Estimates for ideal, clean interfaces

ML-estimated r2SCAN+rVV10 gives Pm-3m YZn(100) on R-3m PdCoO2(0001) a work of separation of 6.17 J/m2.
ML-estimated r2SCAN+rVV10 gives hexagonal Re (0001)/cubic Fe (110) a work of separation of 5.43 J/m2.
ML-estimated r2SCAN+rVV10 predicts that hexagonal Ru (10-11)/trigonal BeF2 (10-10) (remark: this method failed a lab check: work of separation) has a work of separation of 0.63 J/m2.
ML-estimated r2SCAN+rVV10 predicts that P43212 Y2Ge2O7(001) on Fm-3m CaO(100) has a work of separation of 1.19 J/m2.
ML-estimated r2SCAN+rVV10 gives Pnma TiSi(001) on P-3m1 SrMg2Bi2(0001) (remark: this method failed a lab check: work of separation) a work of separation of 1.2 J/m2.
ML-estimated r2SCAN+rVV10 predicts that CrSi2-type NbGe2 (0001)/tetragonal Sn (101) has a work of separation of 1.79 J/m2.
ML-estimated r2SCAN+rVV10 predicts that cubic Mg2Sn (111)/wurtzite-derived Zn2PN3 (100) has a work of separation of 1.11 J/m2.
ML-estimated r2SCAN+rVV10 predicts that cubic ZrRu (100)/rhombohedral LaAlO3 (01-12) (remark: this method failed a lab check: work of separation) has a work of separation of 1.64 J/m2.
ML-estimated r2SCAN+rVV10 predicts that rutile-type IrO2 (100)/orthorhombic Ag3Sn (021) has a work of separation of 1.9 J/m2.
ML-estimated r2SCAN+rVV10 predicts that M'-type GdTaO4 (001)/orthorhombic LaRhO3 (100) has a work of separation of 1.96 J/m2.
ML-estimated r2SCAN+rVV10 gives cubic ZrN (100)/rhombohedral Bi2Te3 (0001) (remark: this method failed a lab check: work of separation) a work of separation of 0.95 J/m2.
ML-estimated r2SCAN+rVV10 predicts that tetragonal Nb5Ge3 (101)/orthorhombic BaAg2 (011) has a work of separation of 1.74 J/m2.